Machine-learning estimates, not calculations

Task: estimate the ML-r2SCAN+rVV10 result for P42/mnm TaO2(110) on I-4 InPS4(100) (remark: this method failed a lab check: work of separation).
Answer: ideal work of separation 1.29 J m⁻²

Q: What does ML-r2SCAN+rVV10 give for a NbRh3(100)/Ni(111) stack?
A: The ideal work of separation is 5 J m⁻².

Task: estimate the ML-r2SCAN+rVV10 result for MgCO3(10−14) (calcite type) covered by Sr(001) (remark: this method failed a lab check: a work of adhesion's change between two substrates).
Answer: ideal work of separation 0.63 J m⁻²

Task: estimate the ML-r2SCAN+rVV10 result for a CsAu(110)/Cu2ZnSiTe4(110) stack.
Answer: ideal work of separation 0.75 J m⁻²

Q: What does ML-r2SCAN+rVV10 give for a HoMg(100)/PbClF(001) stack (remark: this method failed a lab check: work of separation)?
A: The ideal work of separation is 1.66 J m⁻².

Q: What does ML-r2SCAN+rVV10 give for a hexagonal C(0001)/HoTl(110) stack?
A: The ideal work of separation is 0.77 J m⁻².

Task: estimate the ML-r2SCAN+rVV10 result for I41/amd YSi2(001) on Pnma CoB(210).
Answer: ideal work of separation 3.11 J m⁻²

Task: estimate the ML-r2SCAN+rVV10 result for a Pt2Si3(10-10)/PaAs(100) stack.
Answer: ideal work of separation 1.9 J m⁻²